Estimates from a network trained on simulations for possibly hypothetical materials

Compound & Space group & Case & Method & Result \\
\hline
C6H12Cl2MnN4O2 & P21/c & - & ML-HSE06 hybrid DFT & estimated band gap 4.76 eV \\
Cu7SiAs2Tl2 & F-43m & - & ML-HSE06 hybrid DFT & estimated band gap 0.00 eV \\
lithium-intercalated graphite (LiC6) & - & - & ML-r2SCAN meta-GGA & resistivity ρ at 300 K 4.28 μΩ·cm \\
In(TeO4)(OH) & P-1 & (122) surface & ML-r2SCAN meta-GGA & surface energy per unit area 0.55 J/m^2 \\